Output of a DFT surrogate (not simulated directly):

Task: estimate the ML-r2SCAN+rVV10 result for Fe as a dilute alloying solute in Bi (elemental bismuth) (space group R$\bar{3}$m, #166).
Answer: heat of solution from its element 2.13 eV

Q: What does ML-r2SCAN+rVV10 with HSE06 band edges give for MgB$_{9}$N(01$\bar{1}$5) on a trigonal SiO$_{2}$(01$\bar{1}$1) substrate, fit 2?
A: The valence offset (film less substrate) is 3.87 eV.

Task: estimate the ML-DFT-HSE06 result for P on S's site in Rb2S2 (space group P-62m) (remark: further charges may be stable).
Answer: transition level above valence band (0/-1) 1.85 eV

Q: What does ML-DFT-HSE06 give for Ba1 Fe2 N4 Ni2 (space group Pm, #6)?
A: The predicted band gap is 0.60 eV.